Rough figures, taken from calculations and perturbed at random.

Q: What is the approximate r2SCAN with HSE06 band edges φ_Bn for Zr on In2AsP(001) (remark: this method failed a lab check: a barrier's change between two contacts on one III–V crystal; this method failed a lab check: a barrier's change between two nitrides or other such compounds on Si or Ge)? A: 0.2 eV.
We report the approximate r2SCAN+rVV10 with HSE06 band edges ΔE_v (Bi₂GeTe₄ relative to PbTi₃O₇) for a rhombohedral Bi₂GeTe₄(0001)/monoclinic PbTi₃O₇(001) junction as 2.6 eV.
Approximate r²SCAN puts the pair binding energy (Sn_Si× + Sn_Si× ⇌ (Sn_Si–Sn_Si)×, positive if bound) for the Sn_Si–Sn_Si center in diamond cubic silicon at -0.13 eV.
Here the Gibbs free energy of grain boundary segregation for the W(Cd) alloy at 550 K is given by approximate r²SCAN as -1.2 eV.
For the As-on-N substitutional defect at the interface of In₀.₂₅Ga₀.₇₅N on (0001)-oriented GaN (2.85·10¹⁴ at./cm²), approximate r²SCAN gives the segregation energy E_seg from the GaN interior as about -0.50 eV.
In the approximate r²SCAN description of the Be_Ga–Be_Ga center in wurtzite gallium nitride, the pair binding energy (Be_Ga′ + Be_Ga× ⇌ (Be_Ga–Be_Ga)′, positive if bound) is about 0.8 eV.
Applied to the Ta(Ni) alloy at 700 K, approximate r²SCAN gives the Gibbs free energy of grain boundary segregation as -1.32 eV.
